None of the values below was calculated or measured; each is a machine-learned estimate of what the named method would yield. Some random noise has been added.

For a vacancy decorated with three Sb and one S on adjacent substitutional sites in silicon (remark: all defects neutral), the ML-predicted HSE06 total binding energy is 7.27 eV.
Within the ML-predicted r2SCAN approximation, the interfacial work of separation for the Sb(0001)/Mo-ended cubic perovskite-type SrMoO3(001) boundary decorated with 11.2 atoms of Cl per square nanometre (remark: not checked against measurements) takes the value about 0.8 J/m2.
The table lists the ML-predicted r2SCAN+rVV10 work of separation (relaxed separated slabs minus the joined interface, per unit area, with the impurity on its preferred side) for Cu(001)/B-ended TiB2(0001) (aluminium diboride structure) with 1.0e15 Cr atoms per square centimetre between film and substrate (remark: this method has passed no lab check, and failed one on pairs that react) as about 4.3 J/m2.
With exchange and correlation described by ML-predicted HSE06, the pair binding strength (energy by which the neutral pair lies below its separate neutral constituents) for the As_Si substitutional defect next to the Nb_Si substitutional defect in silicon is 1.03 eV.
According to ML-predicted r2SCAN, the segregation energy (best interface site versus semiconductor bulk, negative values favour pile-up) for one Ge atom in place of a host Si atom in the interfacial region of V3Si/Si(110) (remark: an idealized interface) equals about 0.2 eV.
We report the ML-predicted HSE06 binding energy (separated minus paired, all defects neutral) for the 1NN complex of a substitutional Al atom with Sr at a site normally held by Ge in germanium as about 0.6 eV.
Within ML-predicted HSE06, the defect-pair binding energy for a complex of the Se-on-O substitution and As substituting for O at nearest-neighbour separation in La2O3 (P-3m1) (remark: all defects neutral) comes to -0.9 eV.
The ML-predicted r2SCAN energy of segregation (dopant at the optimal interface site minus dopant in the semiconductor) for In occupying one Ge site placed at the Hf-on-Ge(001) interface (remark: an idealized interface) is -1.2 eV.
This section concerns the 1NN complex of a single Li interstitial with the F-on-As substitution in AlAs, whose binding energy (neutral pair relative to its separate neutral parts, positive if bound) in ML-predicted HSE06 is 0.7 eV.
The predicted pair binding energy for a complex of As on the Hf sublattice and one Mg atom in place of a host Hf atom at nearest-neighbour separation in hafnon, HfSiO4 (remark: all defects neutral), using ML-predicted HSE06, is 5.1 eV.
